Properties predicted by machine learning for known or invented materials:

With ML-HSE06 hybrid DFT, we obtain for B4 Ba3 Be4 Ge4 O21 in #14 an estimated Eg of 6.33 eV.
Calculations on As2 Si2 Sn5 in #186 with ML-HSE06 hybrid DFT yield an estimated Eg of 0.00 eV.
Calculations on Y12In2CuPSe17 in P4mm with ML-HSE06 with spin-orbit coupling yield an estimated Eg of 0.15 eV.
Calculations on Cr2 Mn2 Ni1 O16 Pt1 V2 in #1 with ML-HSE06 hybrid DFT yield an estimated Eg of 1.75 eV.
Calculations on Mg4 Pt5 Y2 in #69 with ML-HSE06 hybrid DFT yield an estimated Eg of 0.00 eV.
With ML-HSE06 hybrid DFT, we obtain for La2 O3 Y1 in #164 an estimated Eg of 0.00 eV.
Calculations on Ca1 F6 Ti1 in #12 with ML-HSE06 hybrid DFT yield an estimated Eg of 7.00 eV.
With ML-GW (G0W0 from r2SCAN), we obtain for Be2 Hf1 O8 Zn4 in #2 an estimated Eg of 4.92 eV.